# Surrogate-model predictions for materials that may not exist (not first-principles results)

According to ML-r2SCAN, one arsenic and one silicon atom with their lattice sites swapped in SiAs (silicon arsenide) (Fm-3m) (charge: 0) has a swap energy ΔE_swap for two nearby atoms of 0.92 eV.
According to ML-r2SCAN+rVV10, Nb7Cu5Si13Pd9 (P-31m) has a formation energy of -0.50 eV atom⁻¹.
At the ML-r2SCAN level, the (331) surface of SrCu2 (Fd-3m) shows an electron work function of 2.50 eV.
According to ML-r2SCAN with HSE06 band edges, a V_Na center in Na2Zn(H2P2O7)2·2H2O (P-1) (optimal growth conditions for forming the defect) (remark: further charges may be stable) has a midgap formation energy of -0.02 eV.
According to ML-r2SCAN, the Fe3Si/AlGaSb2 (110) contact has an interfacial energy per unit area (γ_int) of 1.99 J/m^2.
According to ML-r2SCAN, Ga0.59Ba0.3Na0.11O1.24 glass (remark: a learned potential made the glass) has a DC dielectric constant of 12.0.
At the ML-r2SCAN+rVV10 with HSE06 band edges level, MgF2 (101) (rutile structure) covered by Pd (001) shows an electron barrier height of 3.79 eV.
According to ML-r2SCAN with hybrid band edges, Hf0.6B0.4O1.8/4H-SiC (remark: a learned potential made the glass; this method failed a lab check) has a conduction band offset (CBO, Hf0.6B0.4O1.8 relative to 4H-SiC) of 1.41 eV.
At the ML-r2SCAN+rVV10 level, the (111) surface of Cd2Sc2O (Fd-3m) shows an electron work function of 3.74 eV.
At the ML-PBEsol level, MnTi6Te2 (P-62m) shows an estimated Eg of 0.00 eV.
According to ML-r2SCAN, the (11-21) surface of VHf6Sb2 (P-62m) has a specific surface energy of 1.67 J/m^2.
At the ML-r2SCAN+rVV10 level, the (001) surface of Ba4BiP (P4/mmm) shows an electron work function of 2.41 eV.
At the ML-r2SCAN level, InSr2Ba2 (I4/mmm) shows a formation energy of -0.24 eV atom⁻¹.
At the ML-r2SCAN level, Ag2GeO3 (silver metagermanate) (Pmma) shows a formation energy of -0.93 eV atom⁻¹.
At the ML-r2SCAN+rVV10 level, Ir2Ni4Eu (P42/mnm) shows an estimated Eg of 0.00 eV.
According to ML-r2SCAN+rVV10, GaNi4Al3 (P4/mmm) has a formation energy of -0.59 eV atom⁻¹.
According to ML-r2SCAN+rVV10, single-layer HfSe2 on a WSi2 (110) electrode has an unrelaxed work of adhesion of 0.77 J/m^2.
At the ML-r2SCAN level, Zr3SiAs2 (P4/mmm) shows a plasma energy of 4.63 eV.
According to ML-r2SCAN+rVV10, Zn2Cu3Si2AgSe8 (P21/c) has a formation energy of -0.44 eV atom⁻¹.
According to ML-r2SCAN+U, VY3Li4O8 (C2) has a B0 of 106 GPa.
At the ML-r2SCAN+rVV10 with HSE06 band edges level, ZrSiO4 (101) (zircon structure) covered by Bi (0001) shows an electron barrier height of 3.45 eV.
At the ML-HSE06 level, the (110) surface of TiZr2O6 (P42/mnm) (from the bulk band edges) shows an ionization potential (IP) of 8.25 eV.
According to ML-r2SCAN, ErAs4H6IrOs (P2/m) has an ε(0) of 19.8.
According to ML-r2SCAN, GeTaAlOxNy glass (Ge:Ta:Al = 64:23:13, O:N = 62:38) (remark: a learned potential made the glass) has an estimated E_gap (incl. tail states) of 2.58 eV.
At the ML-r2SCAN+rVV10 with HSE06 band edges level, single-layer Sb2Te3 on a CoSi2 (111) electrode (remark: this method failed a lab check) shows an electron barrier height of -0.03 eV.
At the ML-r2SCAN+rVV10 level, Hf0.4Si0.34Ba0.26O1.74 glass (remark: a learned potential made the glass) shows an elastic modulus of 75 GPa.
At the ML-HSE06 with spin–orbit coupling level, the interface of In0.125Al0.125Ga0.75As with Si0.28125Ge0.59375Sn0.125 on a (001) In0.25Al0.75As substrate (remark: this method failed a lab check) shows an Ec(Si0.28125Ge0.59375Sn0.125) - Ec(In0.125Al0.125Ga0.75As) of 0.10 eV.
At the ML model of a dielectric-dependent hybrid with spin–orbit coupling level, the interface of Sr0.5Pb0.5HfO3 with KNbO3 on a (001) PbTiO3 substrate (remark: this method failed a lab check) shows an Ev(Sr0.5Pb0.5HfO3) - Ev(KNbO3) of 0.96 eV.
At the ML-HSE06 level, GaGeSbO6 (P312) shows a high-frequency dielectric constant of 3.88.
According to ML-r2SCAN, the (0001) surface of GaSrGe (P63/mmc) has an electron work function of 2.48 eV.
At the ML-r2SCAN level, the (001) surface of FeNaSb (P4/nmm) shows a specific surface energy of 0.22 J/m^2.
According to ML-r2SCAN+rVV10, monolayer WSSe (S side down) on Mg(0001) has an unrelaxed work of adhesion of 0.53 J/m^2.